Rough figures, taken from calculations and perturbed at random

According to approximate HSE06, the nearest-neighbour configuration of Mg on the Zr sublattice and Ti at a site normally held by Zr in monoclinic ZrO2 (remark: the host may rearrange around Mg_Zr–Ti_Zr(+2); the host may rearrange around Mg_Zr–Ti_Zr(+1)) has a ε(+2/+1) referenced to the valence band edge of -0.08 eV.

At the approximate HSE06 level, a complex of F substituting for O and a Sc_Hf substitution in Hf0.5Zr0.5O2 in hafnia's polar orthorhombic form, with Hf and Zr in alternate (001) planes shows a -1/-2 level relative to the VBM of 5.96 eV.

According to approximate HSE06, a nearest-neighbor pair of W substituting for Hf and Sr replacing a Hf atom in monoclinic HfO2 (P21/c) (remark: the host may rearrange around Sr_Hf–W_Hf(+2)) has a transition level above valence band (+2/0) of 0.98 eV.

At the approximate HSE06 level, Mg substituting for Ga and a single Ga atom replacing As side by side in zinc-blende GaAs shows a 0/-1 charge-state transition energy above the VBM of -0.1 eV.

At the approximate HSE06 level, the N_O substitutional defect and Hf at a site normally held by Al on neighbouring sites in θ-Al2O3 shows a ε(+1/0) referenced to the valence band edge of 1.57 eV.

At the approximate HSE06 level, one Sc atom in place of a host Al atom and Li occupying one Al site side by side in wurtzite AlN (P63mc) shows a transition level above valence band (+1/0) of 0.74 eV.

At the approximate HSE06 level, As on Si's site next to interstitial H in 4H-SiC shows a +2/0 thermodynamic level (from VBM) of 1.08 eV.

According to approximate HSE06, a nearest-neighbor pair of a missing N atom and Si in place of one B atom in hexagonal BN (remark: Si_B–v_N(0) has rearranged away from the named sites) has a location of ε(0/-1) above the valence band edge of 4.12 eV.